Estimated by a model fitted to DFT

Ni(001)/Ta-ended tungsten carbide-type TaN(0001) interface by surrogate r2SCAN+rVV10 (remark: this method has passed no lab check, and failed one on pairs that react) -> work of separation 6.16 J/m²
film of TiAl3(101) on NbGa3(001) by surrogate r2SCAN+rVV10 -> work of separation 3.1 J/m²
P63/mmc Mg(0001) on Pm-3m SrTiO3(110) by surrogate r2SCAN+rVV10 (remark: this method failed a lab check: work of separation) -> work of separation 1.18 J/m²
film of HfN(100) on tetragonal GeO2(100) by surrogate r2SCAN+rVV10 (remark: this method failed a lab check: work of separation) -> work of separation 3.06 J/m²
film of HfGe2(001) on Pd4S(100) by surrogate r2SCAN+rVV10 -> work of separation 3.62 J/m²
Fdd2 Y3Ge5(001) on Fm-3m RbF(100) by surrogate r2SCAN+rVV10 (remark: this method failed a lab check: work of separation) -> work of separation 0.29 J/m²
film of NbRuSb(110) on Gd3NbO7(100) by surrogate r2SCAN+rVV10 -> work of separation 1.65 J/m²
film of B(01-12) on Ge2As2Te5(0001) by surrogate r2SCAN+rVV10 -> work of separation 2.27 J/m²